All results below come from a machine-learned surrogate that estimates what the named method would give; none is a calculation or measurement. Some random noise has been added.

Modelling germanium with one O atom in an interstitial position sitting right next to the Be_Ge substitutional defect with ML-estimated HSE06, one finds that the neutral binding energy (referenced to the two isolated neutral defects, positive if pairing is favoured) is 1.11 eV.
Result for the defect in germanium made by adding the Mo interstitial to a vacancy decorated with one B on adjacent substitutional sites, ML-estimated HSE06 level, neutral-interstitial binding energy: 4.23 eV.
Here the attachment energy (one extra neutral interstitial joining a neutral cluster, positive if bound) for an interstitial Al atom attached to the dopant-decorated vacancy N4V in Si is given by ML-estimated HSE06 as about 1.2 eV.
As for a defect pair in SiGe, ordered as zinc blende (the real alloy is random) with a single O atom replacing Ge next to a single Pt interstitial (remark: all defects neutral), the binding energy with ML-estimated HSE06 comes out at about 2.5 eV.
For the complex binding energy (sum of the two neutral formation energies minus that of the neutral pair) for SiGe, ordered as zinc blende (the real alloy is random) with Mg on the Si sublattice sitting right next to F on the Si sublattice, the ML-estimated HSE06 value is 1.77 eV.
In the case of a dopant-vacancy complex of composition Be3V in germanium with a single C interstitial attached (remark: all defects neutral), the stepwise interstitial binding energy from ML-estimated HSE06 is about 4.0 eV.
The ML-estimated HSE06 result for the pairing energy (isolated neutral defects minus neutral pair, positive if bound) of one Zn atom in an interstitial position next to As at a site normally held by Ge in SiGe, ordered as zinc blende (the real alloy is random) is 0.52 eV.
Entry for SiGe containing substitutional O on the Si site and a single O atom replacing Si as nearest neighbours: ML-estimated HSE06 pair stabilization energy (energy saved by combining two neutral defects into a neutral complex) = about 1.1 eV.
If ML-estimated HSE06 is used for C at an interstitial site paired with substitutional In on the Si site at nearest-neighbour distance in SiGe, ordered as zinc blende (the real alloy is random) (remark: all defects neutral), the resulting defect-pair binding energy is about 1.0 eV.
Density functional theory with ML-estimated HSE06 puts the neutral-pair binding energy for a single Li atom replacing Ge with substitutional Co as its nearest neighbour in germanium at about 1.17 eV.
